# Output of a DFT surrogate (not calculations)

Q: What does ML-r²SCAN with HSE06 band edges give for the ScIr2/AlGaSb2(110) contact (remark: this method failed a lab check)?
A: The electron barrier height is 0.36 eV.

Q: What does ML-r²SCAN with HSE06 band edges give for the RhTe/Si(110) contact (remark: this method failed a lab check)?
A: The electron barrier height is 0.56 eV.

Q: What does ML-r²SCAN with HSE06 band edges give for the YGa6/O-terminated diamond(100) contact (remark: this method failed a lab check)?
A: The electron barrier height is 4.01 eV.

Q: What does ML-r²SCAN with HSE06 band edges give for the ScH2/AlGaAs2(110) contact (remark: this method failed a lab check)?
A: The electron barrier height is 0.69 eV.

Task: estimate the ML-r²SCAN with HSE06 band edges result for Ta3Sb on SiGe(001) (remark: this method failed a lab check).
Answer: electron barrier height 0.65 eV

Q: What does ML-r²SCAN with HSE06 band edges give for the NbN/6H-SiC(0001) contact (remark: this method failed a lab check)?
A: The electron barrier height is 1.18 eV.

Task: estimate the ML-r²SCAN with HSE06 band edges result for the Rh2Sb/3C-SiC(110) contact (remark: this method failed a lab check).
Answer: electron barrier height 0.71 eV

Task: estimate the ML-r²SCAN with HSE06 band edges result for the HfPt3/AlN(10-10) contact (remark: this method failed a lab check).
Answer: electron barrier height 2.96 eV

Q: What does ML-r²SCAN with HSE06 band edges give for the ZrGa2/Si(110) contact (remark: this method failed a lab check)?
A: The electron barrier height is 0.34 eV.

Task: estimate the ML-r²SCAN with HSE06 band edges result for the YGa6/ZnSe(110) contact (remark: this method failed a lab check).
Answer: electron barrier height 0.63 eV

Task: estimate the ML-r²SCAN with HSE06 band edges result for the ErZn12/AlGaN2(000-1) contact (remark: this method failed a lab check; 4f levels left out).
Answer: electron barrier height 2.23 eV

Q: What does ML-r²SCAN with HSE06 band edges give for the MgAu/BAs(001) contact (remark: this method failed a lab check)?
A: The electron barrier height is 1.38 eV.

Task: estimate the ML-r²SCAN with HSE06 band edges result for the Hf3Si2/c-BN(110) contact (remark: this method failed a lab check).
Answer: electron barrier height 3.06 eV

Q: What does ML-r²SCAN with HSE06 band edges give for the PtTe2/AlGaN2(10-10) contact (remark: this method failed a lab check)?
A: The electron barrier height is 2.06 eV.

Task: estimate the ML-r²SCAN with HSE06 band edges result for the AuCu3/InAlAs2(110) contact (remark: this method failed a lab check).
Answer: electron barrier height 0.63 eV

Task: estimate the ML-r²SCAN with HSE06 band edges result for the Mo/N-terminated diamond(100) contact (remark: this method failed a lab check).
Answer: electron barrier height 3.33 eV

Task: estimate the ML-r²SCAN with HSE06 band edges result for the Rh2Sn/Si(100) contact (remark: this method failed a lab check).
Answer: electron barrier height 0.64 eV

Q: What does ML-r²SCAN with HSE06 band edges give for the Hf2Ga3/O-terminated diamond(111) contact (remark: this method failed a lab check)?
A: The electron barrier height is 3.51 eV.

Q: What does ML-r²SCAN with HSE06 band edges give for the Ti3Sb/Si(100) contact, with Bi segregated at the interface (remark: this method failed a lab check)?
A: The electron barrier height is 0.29 eV.

Task: estimate the ML-r²SCAN with HSE06 band edges result for the Ta2Si/ZnO(10-10) contact (remark: this method failed a lab check).
Answer: electron barrier height -0.18 eV

Task: estimate the ML-r²SCAN with HSE06 band edges result for Be2Fe on ZnO(0001) (remark: this method failed a lab check).
Answer: electron barrier height -0.94 eV

Task: estimate the ML-r²SCAN with HSE06 band edges result for the Mo2B/AlSb(001) contact (remark: this method failed a lab check).
Answer: electron barrier height 0.98 eV

Task: estimate the ML-r²SCAN with HSE06 band edges result for NbRh on 4H-SiC(0001) (remark: this method failed a lab check).
Answer: electron barrier height 1.15 eV

Task: estimate the ML-r²SCAN with HSE06 band edges result for TiAl2 on Si(110), with segregated Ge (remark: this method failed a lab check).
Answer: electron barrier height 0.32 eV